Ge$_{3}$N$_{4}$ in P$\bar{4}$3m | ML-r²SCAN (remark: without LO-TO splitting) | top zone-centre optical mode 855 1/cm
Ba3Mn9V6Fe4O36 in P-1 | ML-r2SCAN+U (remark: without LO-TO splitting) | top zone-centre optical mode 880 1/cm
MgB50C2 in P-42m | ML-r²SCAN (remark: without LO-TO splitting) | top zone-centre optical mode 1229 1/cm
orthorhombic AgAlO$_{2}$ | ML-r²SCAN (remark: without LO-TO splitting) | top zone-centre optical mode 836 1/cm
C$_{15}$H$_{17}$IO$_{3}$ in P$\bar{1}$ | ML-r²SCAN (remark: without LO-TO splitting) | top zone-centre optical mode 3163 1/cm
CrPO$_{4}$ in C2/m | ML-r2SCAN+rVV10 (remark: without LO-TO splitting) | top zone-centre optical mode 1173 1/cm
Tl2Cu2ZrSe4 in C2/m | ML-r²SCAN (remark: without LO-TO splitting) | top zone-centre optical mode 220 1/cm
trigonal CsCoIrF6 in P-31c, #163 | ML-r2SCAN+U (remark: without LO-TO splitting) | top zone-centre optical mode 541 1/cm
ScCl$_{3}$ in R$\bar{3}$ | ML-r2SCAN+U+rVV10 (remark: without LO-TO splitting) | top zone-centre optical mode 359 1/cm
K$_{3}$SbO$_{3}$ in P2$_{1}$3 | ML-r²SCAN (remark: without LO-TO splitting) | top zone-centre optical mode 682 1/cm
ordered Mg$_{0.25}$Zn$_{0.75}$PdF$_{6}$ in P1 | ML-r²SCAN (remark: without LO-TO splitting) | top zone-centre optical mode 642 1/cm
SrAg(CO3)2 in C2/c | ML-r²SCAN (remark: without LO-TO splitting) | top zone-centre optical mode 1480 1/cm
SrBa$_{2}$Sb$_{2}$ in P$\bar{3}$m1 | ML-r2SCAN+rVV10 (remark: without LO-TO splitting) | top zone-centre optical mode 121 1/cm
Sr$_{5}$Ca$_{12}$Mg$_{15}$Se$_{24}$S$_{8}$ in R$\bar{3}$m | ML-r2SCAN+rVV10 (remark: without LO-TO splitting) | top zone-centre optical mode 362 1/cm
AuAl$_{2}$TiS$_{5}$ in Pmmm | ML-r2SCAN+rVV10 (remark: without LO-TO splitting) | top zone-centre optical mode 471 1/cm
LaDy2BO6 in R-3c | ML-r2SCANh (remark: without LO-TO splitting) | top zone-centre optical mode 1055 1/cm